Machine-learning estimates, not calculations

Formula & Method & Remark & Result \\
\hline
Ti(0001) on SiC(110) (zinc blende structure) & ML-r2SCAN+rVV10 & this method failed its lab check & work of interfacial separation per unit area 4.7 J/m^2 \\
SrPd₂(110)/NaLuS₂(101̄4) & ML-r2SCAN+rVV10 & this method failed a lab check: work of separation & interface separation energy 1.4 J/m^2 \\
NbGa₃(001)/LaGa₂(0001) & ML-r2SCAN+rVV10 & - & interface separation energy 2.5 J/m^2 \\
Mo₂N(100)/MgPd(110) & ML-r2SCAN+rVV10 & - & interface separation energy 2.6 J/m^2 \\
LaInO₃(010) covered by Zn(0001) & ML-r2SCAN+rVV10 & this method failed a lab check: a work of adhesion's change between two substrates & work of interfacial separation per unit area 1.8 J/m^2 \\
Pt₂Ge₃(201)/Zr₅Te₆(112̄0) & ML-r2SCAN+rVV10 & - & interface separation energy 1.9 J/m^2 \\
Si₂N₂O(110)/ZnSiN₂(010) & ML-r2SCAN+rVV10 & - & interface separation energy 3.8 J/m^2 \\
Cu₃Al(100)/YOF(0001) & ML-r2SCAN+rVV10 & this method failed a lab check: work of separation & interface separation energy 0.5 J/m^2 \\
BaO(100)/GeF₂(100) & ML-r2SCAN+rVV10 & - & interface separation energy 0.9 J/m^2 \\
P6422 TaSi2(10-10) on P42/mnm RuO2(110) & ML-r2SCAN+rVV10 & - & interface separation energy 3.6 J/m^2 \\
Ge₂ON₂(010)/NdAlO₃(0001) & ML-r2SCAN+rVV10 & - & interface separation energy 2.3 J/m^2 \\
ZrB₂(112̄0)/Sr₂PdO₃(001) & ML-r2SCAN+rVV10 & this method failed a lab check: work of separation & interface separation energy 2 J/m^2 \\
PrHg(111)/ZrRh₃(100) & ML-r2SCAN+rVV10 & - & interface separation energy 3.6 J/m^2 \\
NbAu₂(112̄0)/RhSi(100) & ML-r2SCAN+rVV10 & - & interface separation energy 3.2 J/m^2 \\
NbC(001) covered by TiN(001) & ML-r2SCAN+rVV10 & this method has passed no lab check, and failed one on pairs that react & work of interfacial separation per unit area 1.3 J/m^2 \\
TaNi₃(001)/As₂Te₃(001) & ML-r2SCAN+rVV10 & this method failed a lab check: work of separation & interface separation energy 2.3 J/m^2 \\
NbAs₂(001)/ZnSiN₂(010) & ML-r2SCAN+rVV10 & this method failed a lab check: work of separation & interface separation energy 2 J/m^2 \\
MoN-terminated MoN(112̄0) covered by Al(001) & ML-r2SCAN+rVV10 & this method has passed no lab check, and failed one on pairs that react & work of interfacial separation per unit area 3.3 J/m^2 \\
V₂AlC(0001)/KAgO(101) & ML-r2SCAN+rVV10 & this method failed a lab check: work of separation & interface separation energy 2.6 J/m^2 \\
corundum-type In₂O₃(112̄0) covered by Be(0001) & ML-r2SCAN+rVV10 & this method failed a lab check: a work of adhesion's change between two substrates & work of interfacial separation per unit area 2.2 J/m^2 \\
TaB(101) covered by Pd(111) & ML-r2SCAN+rVV10 & this method has passed no lab check, and failed one on pairs that react & work of interfacial separation per unit area 4.6 J/m^2 \\
NiGe(101)/CaIn₂P₂(0001) & ML-r2SCAN+rVV10 & this method failed a lab check: work of separation & interface separation energy 2.2 J/m^2 \\
P6/mmm LaZn5(0001) on Im-3m Mo(111) & ML-r2SCAN+rVV10 & - & interface separation energy 3.4 J/m^2 \\
KZnF₃(110)/NiO(100) & ML-r2SCAN+rVV10 & - & interface separation energy 0.9 J/m^2 \\